These calculated values have been blurred a little, so none is exact

monoclinic HfO2, Ca_Hf-Lu_Hf complex by approximate HSE06 (remark: the host may rearrange around Ca_Hf–Lu_Hf(+1); the host may rearrange around Ca_Hf(0)) → pair binding energy (Ca_Hf(0) + Lu_Hf(+1) → Ca_Hf–Lu_Hf(+1)) 1.09 eV
4H-carborundum, defect pair of a Si antisite on the C site and a vanadium dopant on a Si site by approximate HSE06 → pairing energy (energy cost of separating the pair) for Si_{C}^{×} + vanadium_{Si}^{×} ⇌ (Si_{C}–vanadium_{Si})^{×} 0.5 eV
wurtzite GaN, beryllium substituting for gallium beside arsenic on the nitrogen site by approximate HSE06 (remark: As_N–Be_Ga(+4) can rearrange into a lower defect; As_N–Be_Ga(+4) has rearranged away from the named sites; As_N–Be_Ga(+4) may not be converged; As_N–Be_Ga can rearrange into a lower defect) → ε(+4/+2) above the valence band maximum 0.47 eV